Surrogate-model predictions for known or invented materials (not first-principles results).

ML-r2SCAN gives melt-quenched amorphous indium zinc aluminum oxide (Zn/(In+Zn+Al) = 0.27, Al/(In+Zn+Al) = 0.12) (remark: a learned potential made the glass) an ε<sub>s</sub> of 15.
ML-HSE06 gives K<sub>2</sub>MgSb(TeH)Te<sub>3</sub> (P-1) an ε<sub>∞</sub> of 5.9.
ML-r2SCAN+rVV10 predicts that amorphous As9Si19Sb6Se66 (remark: a learned potential made the glass) has an E-modulus of 13 GPa.
ML-r2SCAN predicts that a (11-20) slab of Mg<sub>2</sub>CdBi<sub>4</sub>Sb<sub>2</sub>S<sub>12</sub> (R3c) (from the bulk band edges) has a valence band maximum below the vacuum level of 5.5 eV.